According to ML-r²SCAN+rVV10 with HSE06 band edges, a Pt₃Sn (111)/polar orthorhombic hafnia-type ZrO₂ (100) stack has an electron barrier of 1.85 eV. At the ML-r²SCAN+D4 level, ZrO(TeO₃) in Pnma, no. 62 (remark: without LO-TO splitting) shows a highest zone-center phonon frequency of 844 cm⁻¹. At the ML-r2SCAN level, amorphous La71Al29 oxynitride with 12% N (remark: a learned potential made the glass) shows a predicted gap with tail states of 3.02 eV. At the ML-r2SCAN level, C₈H₁₂ClN₃O in P-1, no. 2 shows an electronic permittivity of 2.82. According to ML-r²SCAN+rVV10, 74.2SiO₂·17Bi₂O₃·8.8Ga₂O₃ glass (remark: a learned potential made the glass) has a density of 4.47 g/cm³. According to ML-RPBE, the (0001) surface of PdIn₃ in P-3m1, no. 164 has an adsorption energy of O by RPBE of 0.79 eV. At the ML-HSE06 + SOC level, the Hg₀.₆₈₇₅Mg₀.₃₁₂₅Te/MgTe interface on MgSe₀.₁₂₅Te₀.₈₇₅(110) (remark: this method failed a lab check) shows an electron barrier from the first layer into the second of 1.55 eV. At the ML-r2SCAN level, the (110) surface of UAu in Fd-3m shows a work function of 3.45 eV. According to ML-r2SCAN, Al₂Fe₁₄Si₇S₃₁ in P-42m, no. 111 has a shear modulus of 26.5 GPa. According to ML-HSE06, RhC₈F₁₅ in P-1, no. 2 has a predicted band gap of 4.05 eV. According to ML-r²SCAN+D3, Ga₉As₁₆Te₇₅ glass (remark: a learned potential made the glass) has a formation energy of 0.03 eV/atom. At the ML-r²SCAN+rVV10 level, the (100) surface of Mg₂ZnPN in P4/mmm, no. 123 shows a surface energy of 1.05 J/m². According to ML-r²SCAN+rVV10, LiCrBr₄ in P2/m, no. 10 has a shear modulus of 12.6 GPa. At the ML-r²SCAN+rVV10 level, RbGa₃Te₄ in Pbam, no. 55 shows a shear modulus of 12.8 GPa. At the ML-r2SCAN level, Ca₆In₅Ga in P4/mmm, no. 123 shows a formation energy of -0.55 eV per atom. At the ML-r²SCAN+rVV10 level, NH₄CdTaO₄·H₂O in Pnma, no. 62 shows a hole mass of 3.8 m_e.